{"formula": "cubic LaPt₂ (110)/sillenite Bi₁₂SiO₂₀ (110)", "xc": "ML-r2SCAN+rVV10 with HSE06 band edges", "remark": "this method failed a lab check", "n-type Schottky barrier [eV]": 0.8}
{"formula": "bilayer CoSiTe3", "xc": "ML-r2SCAN+rVV10", "remark": "this method failed a lab check", "interlayer separation energy [J m⁻²]": 0.32}
{"formula": "FrAsH", "sg": "No. 12", "xc": "ML-r2SCAN+rVV10", "predicted bandgap energy [eV]": 0.7}
{"formula": "Na₃InSb₂", "sg": "No. 14", "xc": "ML-HSE06 with spin-orbit coupling where it matters, averaged at 300 K, over all directions", "HSE06 mean hole effective mass mh* [m_e]": 0.5}
{"formula": "Ti₃Sb", "sg": "No. 86", "case": "(121) facet", "xc": "ML-r²SCAN", "work function φ [eV]": 3.9}
{"formula": "Be8 Mg1 P6", "sg": "#13", "case": "substitutional silver on the beryllium site, in the growth that favours it most", "xc": "ML-r2SCAN with HSE06 band edges", "remark": "further charges may be stable", "formation energy with the Fermi level at midgap [eV]": 0.8}
{"formula": "Y3Pd3Ga2", "sg": "Cmcm", "xc": "ML-r²SCAN", "plasma frequency [eV]": 3.1}
{"formula": "NdTi2Si2", "sg": "I4/mmm", "xc": "ML-r²SCAN", "plasma frequency [eV]": 2.7}
{"formula": "HfTeS", "sg": "P21/m", "xc": "ML-HSE06 with spin-orbit coupling", "predicted bandgap energy [eV]": 0.3}
{"formula": "hexagonal WN (0001)/rhombohedral InSe (0001)", "xc": "ML-r2SCAN+rVV10 with HSE06 band edges", "remark": "this method failed a lab check", "n-type Schottky barrier [eV]": 0.5}
{"formula": "SrCa₂Al₁₁C₆N₇", "sg": "No. 2", "xc": "ML-r²SCAN", "formation energy from the elements [eV atom⁻¹]": -0.8}
{"formula": "IrLa on amorphous SiO2", "xc": "ML-r²SCAN", "remark": "a learned potential made the glass; this method failed a lab check", "Φm,eff [eV]": 3.1}
{"formula": "matlockite-type NdOCl", "case": "S(Cl), in the growth regime where the defect forms most readily", "xc": "ML-r2SCAN with HSE06 band edges", "remark": "further charges may be stable", "formation energy with the Fermi level at midgap [eV]": 0.4}
{"formula": "CoSn₂ on an AlGaSb₂ (001) substrate", "xc": "ML-r2SCAN with HSE06 band edges", "remark": "this method failed a lab check", "n-type Schottky barrier [eV]": 0.5}
{"formula": "NaTaO3/K0.5Ag0.5TaO3 on NaNbO3(001)", "xc": "an ML model of a dielectric-dependent hybrid + SOC", "remark": "this method failed a lab check", "ΔEv (NaTaO₃ relative to K₀.₅Ag₀.₅TaO₃) [eV]": -0.7}
{"formula": "AlZn6Fe9Cu6", "sg": "Cm", "xc": "ML-r²SCAN", "predicted bandgap energy [eV]": 0.0}
{"formula": "Ba₄CuAu", "sg": "No. 14", "case": "(010) facet", "xc": "ML-r²SCAN", "work function φ [eV]": 2.3}
{"formula": "monoclinic NbAs₂ (101̄)/hexagonal Na₃As (0001)", "xc": "ML-r2SCAN+rVV10 with HSE06 band edges", "remark": "this method failed a lab check", "n-type Schottky barrier [eV]": 0.4}
{"formula": "Ho₂PdSn₆", "sg": "No. 65", "xc": "ML-r²SCAN", "electron-phonon resistivity at 300 K [μΩ-cm]": 20}
{"formula": "BaNa₄B₆Sb₃P₅", "sg": "No. 18", "case": "(001) facet", "xc": "ML-r2SCAN+rVV10", "surface energy per unit area [J m⁻²]": 0.5}
{"formula": "non-crystalline Zr₀.₄La₀.₃₃Ta₀.₂₇O₁.₉₇", "xc": "ML-r2SCAN+rVV10", "remark": "a learned potential made the glass", "formation energy E_f [eV atom⁻¹]": -3.6}
{"formula": "K2BiBr5", "sg": "Pnma", "xc": "ML-HSEsol", "formation energy from the elements [eV atom⁻¹]": -1.4}
{"formula": "Sr₂Rh₂V", "sg": "No. 15", "case": "neutral Va(Sr), strontium-rich environment", "xc": "ML-r²SCAN", "energy of formation [eV]": 2.0}
{"formula": "Ce₃CdInS₇", "sg": "No. 2", "case": "T = 300 K", "xc": "ML-r²SCAN", "lattice thermal conductivity κl in the absence of isotopic disorder [W/m-K]": 1.0}
{"formula": "Y₃InO₆", "sg": "No. 206", "case": "Vac(In), in the growth regime where the defect forms most readily", "xc": "ML-r2SCAN with HSE06 band edges", "remark": "further charges may be stable", "formation energy with the Fermi level at midgap [eV]": 4.5}
{"formula": "Cs2Cd3Te4", "sg": "Ibam", "case": "Sb on Te's site", "xc": "ML-r2SCAN+rVV10 with HSE06 band edges", "remark": "further charges may be stable", "transition level ε(0/−) measured from the VBM [eV]": 0.8}
{"formula": "Ti₁₂BiAs₃", "sg": "No. 47", "xc": "ML-r²SCAN", "predicted bandgap energy [eV]": 0.0}
{"formula": "a-Hf-Ge-O (cation ratio Hf:Ge = 88:12)", "xc": "ML-r2SCAN+rVV10", "remark": "a learned potential made the glass", "dens. [g/cm³]": 8.9}
{"formula": "R-3m Ti8C5(0001) on C2/c SrSiO3(100), fit 3", "xc": "ML-r2SCAN+rVV10 with HSE06 band edges", "remark": "this method failed a lab check", "n-type Schottky barrier [eV]": 1.2}
{"formula": "non-crystalline Ta₀.₅₆Ti₀.₂₆W₀.₁₈O₂.₄₆", "xc": "ML-r2SCAN+rVV10", "remark": "a learned potential made the glass", "formation energy E_f [eV atom⁻¹]": -2.9}
{"formula": "Pd", "sg": "Fm-3m", "case": "Pd migration by the interstitial mechanism, path: the easiest", "xc": "ML-r2SCAN on a learned potential's paths", "migration energy ΔEm [eV]": 0.3}
{"formula": "Mg₃Cu₄As", "sg": "No. 166", "xc": "ML-r²SCAN", "plasma frequency [eV]": 5.4}